These calculated values have been blurred a little, so none is exact.

The value we adopt for the approximate r²SCAN segregation energy at the deepest site of the Ta(Os) alloy at 700 K is about -0.23 eV.
We consider Li on Mg's site next to interstitial H in MgO (Fm-3m), for which the approximate r²SCAN metastable transition level above valence band (0/-1) is 5.44 eV.
Turning to the Br interstitial at the interface between Si₀.₅Ge₀.₅ and the Si(110) substrate (areal density 1.19 × 10¹⁴ cm⁻²) (remark: another sort of site lies lower; the alloy is an ordered stand-in), the approximate r²SCAN energy relative to the main interface site (in place of Si, in the interior of Si) amounts to about -0.07 eV.
For the Y–F complex (Y_Hf–F_O) in ferroelectric orthorhombic hafnia, the lowest energy found relative to the nearest pair (charge 0, 4.02 Å apart) expected from approximate r²SCAN is 0.44 eV.
When the vacancy–Zn complex (Vac_O–Zn_Al) in alpha-aluminum oxide is treated with approximate r²SCAN, the lowest energy found relative to the nearest pair (charge +1, 3.86 Å apart) is 0.65 eV.
Note that the approximate r2SCAN+rVV10 with HSE06 band edges electron barrier from the lower sheet into the upper for GaSe on MgPSe3 is -0.36 eV.
With exchange and correlation described by approximate r2SCAN+rVV10, the work of separation for Fm-3m TaC(100) on F-43m InSb(110) (remark: this method failed a lab check: work of separation) is about 0.71 J/m².
The electron barrier for Pnma Co2Si(100) on Fd-3m C(100) (remark: this method failed a lab check: a barrier's change between two metals on one substrate), according to approximate r2SCAN+rVV10 with HSE06 band edges, is about 4.73 eV.
Our approximate HSE06 + SOC estimate of the electron barrier from the first layer into the second for InP/In₀.₇₅Al₀.₁₈₇₅Ga₀.₀₆₂₅P (substrate: InP(001)) is 0.00 eV.
Entry for interstitial Cl at the Ge/Si(111) interface (areal density 1.95 × 10¹⁴ cm⁻²) (remark: another sort of site lies lower): approximate r²SCAN segregation energy (from the interior of Si) = -0.25 eV.
The hole barrier from the first layer into the second that approximate HSE06 + SOC assigns to Mg₀.₆₂₅Hg₀.₃₇₅Se/Hg₀.₂₅Mg₀.₇₅S₀.₃₁₂₅Se₀.₆₈₇₅ (substrate: InP(001)) is 0.6 eV.
Estimated lowest energy found relative to the nearest pair (charge -2, 3.89 Å apart) for the Al–Al complex (Al_Si–Al_Si) in beta-silicon nitride (#176) (approximate r²SCAN): about -0.4 eV.
Evaluating the transition level below conduction band (0/-2) for the Y–Al complex (Y_Hf–Al_Zr) in HZO (HfZrO₄) (#7, ordered mixed crystal) with approximate HSE06 gives 4.12 eV.
